Machine-learning estimates, not calculations

## SnO₂(110) (P4₂/mnm) grown on SiGe(110) (F4̄3m)
ML-predicted r2SCAN+rVV10 results
work per unit area to separate the interface into two free surfaces: 2.21 J/m^2

## TmIn₃(111) (Pm3̄m) grown on RhSi(111) (P2₁3)
ML-predicted r2SCAN+rVV10 results
work per unit area to separate the interface into two free surfaces: 3 J/m^2